# Properties predicted by machine learning for possibly hypothetical materials (not simulated directly)

We ran ML-r²SCAN on the ZrMgKF7(001) surface (Cmcm, #63) and found that its estimated energy gap at the surface is 6.71 eV.